According to ML-r²SCAN+U+rVV10 shifted to the HSE06 gap, orthorhombic Ca12V3Cr3Br28 (space group Cmc21, No. 36) has a static electronic birefringence of 0.0266.
According to ML-r²SCAN shifted to the HSE06 gap, CeTh2O6 (space group P-3m1) has a static electronic birefringence of 0.0136.
According to ML-r²SCAN+rVV10 shifted to the HSE06 gap, Rb2TeAs2 (space group Cmc21) has a static electronic birefringence of 0.71.
According to ML-r²SCAN+U shifted to the HSE06 gap, Ba2CoGe2O7 (space group C2/c) has a static electronic birefringence of 0.0267.
According to ML-r²SCAN+rVV10 shifted to the HSE06 gap, triclinic C2H6N8O3 (space group P-1, No. 2) has a static electronic birefringence of 0.41.
According to ML-r²SCAN shifted to the HSE06 gap + spin-orbit coupling, triclinic Rb3Ca3Ta2Sb3Br18Cl8 (space group P-1, No. 2) has a static electronic birefringence of 0.093.
According to ML-r²SCAN+rVV10 shifted to the HSE06 gap, monoclinic C14H8Br2N4 (space group P21/c, No. 14) has a static electronic birefringence of 0.54.
According to ML-r²SCAN+U+rVV10 shifted to the HSE06 gap, Mn2Cu2Cl5F5 (space group P1) has a static electronic birefringence of 0.45.
According to ML-r²SCAN+rVV10 shifted to the HSE06 gap, ErSeI (space group Pmmn) has a static electronic birefringence of 0.111.
According to ML-r²SCAN+U shifted to the HSE06 gap, monoclinic SrHf4O8 (space group C2/m, No. 12) has a static electronic birefringence of 0.50.
At the ML-r²SCAN+U shifted to the HSE06 gap level, MgMn2V2O8 (space group Amm2) shows a static electronic birefringence of 0.073.
At the ML-r²SCAN+U shifted to the HSE06 gap level, orthorhombic LaVO4 (space group Cmcm, No. 63) shows a static electronic birefringence of 0.084.
According to ML-r²SCAN+rVV10 shifted to the HSE06 gap, C10H14Cu2I2Te4Se2 (space group P21/c) has a static electronic birefringence of 0.254.
According to ML-r²SCAN shifted to the HSE06 gap, monoclinic K2Pu2Te3AsS14 (space group P21/c, No. 14) has a static electronic birefringence of 0.34.
According to ML-r²SCAN+rVV10 shifted to the HSE06 gap, monoclinic Fr2KInI4 (space group P2/m, No. 10) has a static electronic birefringence of 0.0125.
At the ML-r²SCAN+U shifted to the HSE06 gap level, K3LiFe2O8 (space group P-3m1) shows a static electronic birefringence of 0.046.